Surrogate-model predictions (not calculations)

When Zn2SeS in R-3 is calculated with ML-HSE06 hybrid DFT, the electronic permittivity is 5.5. We ran ML-r2SCAN meta-GGA on rhombohedral K3ScTe3 in R-3, no. 148 and found that its electronic permittivity by r2SCAN is 4.4. When tetragonal KNbS3 in I41, no. 80 is calculated with ML-r2SCAN meta-GGA, the electronic permittivity by r2SCAN is 6.6. When orthorhombic Li2AlF5 in Cmcm, no. 63 is calculated with ML-HSE06 hybrid DFT, the electronic permittivity is 1.9. When monoclinic Mg2Zn3S5 in C2, no. 5 is calculated with ML-r2SCAN meta-GGA, the electronic permittivity by r2SCAN is 4.7. When orthorhombic AgGeSeI in I212121, no. 24 is calculated with ML-r2SCAN meta-GGA, the electronic permittivity is 8. We ran ML-HSE06 hybrid DFT on Be2GeSnAs4 in I-4 and found that its electronic permittivity is 11. When tetragonal Na2DyReO6 in P4/mmm, no. 123 is calculated with ML-r2SCAN meta-GGA, the electronic permittivity is 4.7. When triclinic Rb12CaMgBr12Cl4 in P-1, no. 2 is calculated with ML-r2SCAN meta-GGA, the electronic permittivity by r2SCAN is 2.4. We ran ML-HSE06 hybrid DFT on triclinic CrVO3 in P-1, no. 2 and found that its electronic permittivity is 5.4. We ran ML-r²SCAN and r²SCAN+rVV10 on tetragonal Na2InGaO4 in I-4, no. 82 and found that its electronic permittivity is 3.1. We ran ML-HSE06 hybrid DFT on NbGaSi2O7 in I-4m2 and found that its electronic permittivity is 3.6. When Ba3SrGe2O8 in P-1 is calculated with ML-HSE06, on the structure from r²SCAN, the electronic permittivity in HSE06 is 3.2. When monoclinic InGa7O12 in Cm, no. 8 is calculated with ML-HSE06, on the structure from r²SCAN, the electronic permittivity in HSE06 is 3.6. We ran ML-HSE06, on the structure from r²SCAN+rVV10 on rhombohedral La3BiO6 in R-3, no. 148 and found that its electronic permittivity is 4.3. When tetragonal VBiO5 in P4/n, no. 85 is calculated with ML-HSE06 hybrid DFT, the electronic permittivity is 4.8.